Estimates from a network trained on simulations for known or invented materials (not calculations):

ML-HSE gives the (102) face of CuSiO$_3$ (copper(II) metasilicate) (P2$_1$/c, no. 14) (from the bulk band edges) an ionization energy of 8.1 eV.

ML-r2SCAN+D3 predicts that amorphous Sb31S69 (remark: a learned potential made the glass) has an estimated gap without tail states of 1.4 eV.

ML-r2SCAN+rVV10 predicts that the (31-1) surface of Y5GeSe5 (C2/m) has a surface energy of 0.7 J/m2.

ML-r²SCAN gives the (10$\bar{1}$1) face of CsAuCd$_2$ (R3m, no. 160) a surface energy of 0.3 J/m2.

ML-r²SCAN gives HfThTiFeGe$_2$ (P1, no. 1) an estimated band gap of 0.0 eV.

ML-r²SCAN gives B in Al at 900 K a free energy of segregation to grain boundaries of -0.8 eV.

ML-HSE06+SOC predicts that an In$_{0.0625}$Al$_{0.5625}$Ga$_{0.375}$As/Al$_{0.4375}$Ga$_{0.5625}$As$_{0.5625}$P$_{0.4375}$ heterostructure, pseudomorphic on GaAs(001) (remark: this method failed a lab check) has an electron barrier from the first layer into the second of -0.1 eV.

ML-r2SCAN with HSE06 band edges gives Fe incorporated on the Eu sublattice in CaEu$_2$ZrO$_6$ (R3, no. 146) (remark: further charges may be stable) a transition level above valence band (0/-1) of 2.8 eV.

ML-r²SCAN gives the (11$\bar{1}$) face of Zr$_6$AgO (P$\bar{1}$, no. 2) a work function of 3.6 eV.

ML-r2SCAN+rVV10 with HSE06 band edges gives Fm-3m CaTe(100) on Fm-3m CeO2(111) a valence offset (film less substrate) of 2.6 eV.

ML-HSE predicts that N incorporated on the Te sublattice in CdZn$_4$Te$_4$S (Imm2, no. 44) (remark: further charges may be stable) has a transition level above valence band (0/-1) of 0.0 eV.

ML-r²SCAN gives Sr$_3$Ag$_2$Sn$_4$ (C2/m, no. 12) a phonon-limited resistivity at 300 K of 52 μΩ cm.